Estimated by a model fitted to DFT

| crystal | theory | remark | W_sep [J/m^2] |
|---|---|---|---|
| TiC (100) [Fm-3m] on a ZrSi2 (001) [Cmcm] substrate | ML-r2SCAN+rVV10 | - | 2.53 |
| B13C2 (0001) [R-3m] on a HoRh (111) [Pm-3m] substrate | ML-r2SCAN+rVV10 | - | 4.1 |
| Cmcm ZrSi(001) on P2/c GdTaO4(010) | ML-r2SCAN+rVV10 | this method failed a lab check: work of separation | 1.46 |
| PaN (100) [Fm-3m] on a GeS (100) [Pnma] substrate | ML-r2SCAN+rVV10 | this method failed a lab check: work of separation | 1.65 |
| TaTe4 (110) [P4/mcc] on a TiSi2 (001) [Cmcm] substrate | ML-r2SCAN+rVV10 | - | 0.73 |
| P63/mmc Co(10-11) on P63/mmc Be(10-11) | ML-r2SCAN+rVV10 | - | 4.7 |
| TaIr3 (100) [Pm-3m] on an AuSn (10-10) [P63/mmc] substrate | ML-r2SCAN+rVV10 | - | 3.17 |
| SrF2 (111) [Fm-3m] on a KAlF4 (001) [P4/mbm] substrate | ML-r2SCAN+rVV10 | - | 0.19 |
| R-3c GaBO3(10-14) on R-3m RbLuSe2(10-14) | ML-r2SCAN+rVV10 | - | 0.59 |
| I41md NbP(101) on P-3m1 ZrTe2(0001) | ML-r2SCAN+rVV10 | - | 0.63 |
| antifluorite-structured Na2O (110) with an Au (111) overlayer | ML-r2SCAN+rVV10 | this method failed a lab check: a work of adhesion's change between two substrates | 0.91 |
| KTaO3 (110) [Pm-3m] on a GaSe (0001) [P63/mmc] substrate | ML-r2SCAN+rVV10 | - | 0.27 |
| HoHg (100) [Pm-3m] on a HfN (100) [Fm-3m] substrate | ML-r2SCAN+rVV10 | - | 2.41 |
| Ti-ended 211 MAX-structured Ti2GaC (0001) with an Ag (111) overlayer | ML-r2SCAN+rVV10 | this method has passed no lab check, and failed one on pairs that react | 3.32 |
| Al(111) on Ga2O3(0001) (corundum structure) | ML-r2SCAN+rVV10 | this method failed a lab check: a work of adhesion's change between two substrates | 1.69 |
| YSi (111) [Cmcm] on a DyCl3 (010) [Cmcm] substrate | ML-r2SCAN+rVV10 | this method failed a lab check: work of separation | 0.72 |
| Rh2S3 (010) [Pbcn] on an InOF (101) [Fddd] substrate | ML-r2SCAN+rVV10 | - | 0.95 |
| Li3Sb (111) [Fm-3m] on a MgAl2C2 (0001) [P-3m1] substrate | ML-r2SCAN+rVV10 | - | 0.91 |
| litharge-structured SnO (001) with an Au (111) overlayer | ML-r2SCAN+rVV10 | this method failed a lab check: a work of adhesion's change between two substrates | 1.07 |
| Ir (110) [Fm-3m] on a ScSb (100) [Fm-3m] substrate | ML-r2SCAN+rVV10 | - | 3.26 |
| Cr (110) [Im-3m] on a Cs2PtCl6 (110) [Fm-3m] substrate | ML-r2SCAN+rVV10 | this method failed a lab check: work of separation | 1.91 |
| rhombohedral perovskite-structured LaAlO3 (10−14) with an Al (001) overlayer | ML-r2SCAN+rVV10 | this method failed a lab check: a work of adhesion's change between two substrates | 1.27 |
| Nb5Te4 (100) [I4/m] on a CsCl (110) [Pm-3m] substrate | ML-r2SCAN+rVV10 | this method failed a lab check: work of separation | 0.17 |
| V2AlC (0001) [P63/mmc] on a HoN (100) [Fm-3m] substrate | ML-r2SCAN+rVV10 | this method failed a lab check: work of separation | 3.15 |
| RhF3 (01-12) [R-3c] on a WS2 (0001) [P63/mmc] substrate | ML-r2SCAN+rVV10 | - | 0.37 |
| YNi2 (100) [Fd-3m] on a MnGa (001) [P4/mmm] substrate | ML-r2SCAN+rVV10 | - | 3.36 |
| TiRu (100) [Pm-3m] on a CdTe (100) [F-43m] substrate | ML-r2SCAN+rVV10 | this method failed a lab check: work of separation | 2.31 |
| HfH2 (101) [I4/mmm] on a Ti2O (10-10) [P-3m1] substrate | ML-r2SCAN+rVV10 | - | 3.57 |
| Zr3Al3C5 (0001) [P63/mmc] on a Ni3Se2 (10-11) [R32] substrate | ML-r2SCAN+rVV10 | - | 2.01 |
| Mg(0001) on TiO2(101) (rutile structure) | ML-r2SCAN+rVV10 | this method failed a lab check: a work of adhesion's change between two substrates | 1.3 |
| BaSrTi2O6 (110) [I4mm] [perovskite (100)] on a SrO2 (001) [I4/mmm] substrate | ML-r2SCAN+rVV10 | - | 0.63 |
| AgGaTe2 (101) [I-42d] on a PdS (100) [P42/m] substrate | ML-r2SCAN+rVV10 | - | 0.71 |